Estimated by a model fitted to DFT

[ML-r2SCAN+rVV10] PtIn2(111) (Fm-3m)/NbP(001) (I4_1md) stack: ideal work of separation (W_sep) = 2.81 J m-2
[ML-r2SCAN+rVV10] Ti3Al(0001) (P6_3/mmc)/YCu5(0001) (P6/mmm) stack: ideal work of separation (W_sep) = 4.02 J m-2
[ML-r2SCAN+rVV10] Pm-3m BaSnO3(110) on Cmcm DyCl3(010): ideal work of separation (W_sep) = 0.39 J m-2
[ML-r2SCAN+rVV10] SrPd2(100) (Fd-3m)/Co(0001) (P6_3/mmc) stack: ideal work of separation (W_sep) = 2.49 J m-2
[ML-r2SCAN+rVV10] TmAu(100) (Pm-3m)/Mo2N(101) (I4_1/amd) stack: ideal work of separation (W_sep) = 3.61 J m-2
[ML-r2SCAN+rVV10] RuAl(100) (Pm-3m)/Co2FeAl(100) (Fm-3m) stack: ideal work of separation (W_sep) = 4.58 J m-2
[ML-r2SCAN+rVV10] Tc(0001) (P6_3/mmc)/ZnS(100) (F-43m) stack (remark: this method failed a lab check: work of separation): ideal work of separation (W_sep) = 2.25 J m-2
[ML-r2SCAN+rVV10] TiH2(101) (I4/mmm)/LaAlO3(01-12) (R-3c) stack (remark: this method failed a lab check: work of separation): ideal work of separation (W_sep) = 1.27 J m-2